| crystal | symmetry | theory | result |
|---|---|---|---|
| Y3Fe8Ni | R-3m, rhombohedral | ML-r2SCAN | plasma frequency 2.99 eV |
| Ca2PdPt4Si3 | P-4m2, tetragonal | ML-r2SCAN | plasma frequency 4.26 eV |
| Ba3Ti4As4 | Pmmm, orthorhombic | ML-r2SCAN | plasma frequency 1.61 eV |
| Ca3Al6Ag12SnAs33 | C2, monoclinic | ML-r2SCAN | plasma frequency 1.61 eV |
| Ba2Y2Mg13Al5Co2 | R-3m, rhombohedral | ML-r2SCAN | plasma frequency 2.46 eV |
| YRhMgGe2 | I-4m2, tetragonal | ML-r2SCAN | plasma frequency 3.67 eV |
| Hf2FeSn3 | P63/mmc, hexagonal | ML-r2SCAN | plasma frequency 2.43 eV |
| Mn4Al4Pd2RhAu10 | P-3m1, trigonal | ML-r2SCAN | plasma frequency 5.37 eV |
| Fe5Ir6Pt9Rh5 | P3m1, trigonal | ML-r2SCAN | plasma frequency 3.58 eV |
| Y5Ag2Si2 | Cmce, orthorhombic | ML-r2SCAN | plasma frequency 1.97 eV |
| Ti2Al2CuNiPd2 | Immm, orthorhombic | ML-r2SCAN | plasma frequency 3.46 eV |
| Li3Cu4Si2 | P-3m1 | ML-r2SCAN, from the Fermi surface | average plasma frequency 6.17 eV |
| V4Zn5Ge | P4/mmm, tetragonal | ML-r2SCAN | plasma frequency 3.12 eV |
| Sc4ZrN5 | I4/m, tetragonal | ML-r2SCAN | plasma frequency 4.52 eV |
| SrLa3BiC4 | Pm-3m, cubic | an ML model of the bands' velocities (r2SCAN, with PBEsol's spin-orbit correction) | intraband plasma energy at the r2SCAN level 2.30 eV |
| Cr23Cu12Ir2Pd24 | I222, orthorhombic | ML-r2SCAN | plasma frequency 2.05 eV |
| Sc30V3In2Cu25 | C2/m | ML-r2SCAN | plasma frequency 1.89 eV |
| C15 YNi2 | - | ML-r2SCAN | plasma frequency 3.20 eV |
| CaY2S3 | P-3m1, trigonal | ML-r2SCAN | plasma frequency 3.99 eV |
| MnPd4Cu2 | I4/mmm, tetragonal | ML-r2SCAN | plasma frequency 4.73 eV |
| CaCo2In5 | Immm, orthorhombic | ML-r2SCAN | plasma frequency 2.77 eV |
| Mn2Ni3Pt2 | C2/m, monoclinic | ML-r2SCAN | plasma frequency 3.11 eV |
| Zn2Tc2NiPtAu3 | P1, triclinic | ML-r2SCAN | plasma frequency 3.42 eV |
| Ta10V3Mo2Ru15 | P3m1, trigonal | ML-r2SCAN | plasma frequency 2.90 eV |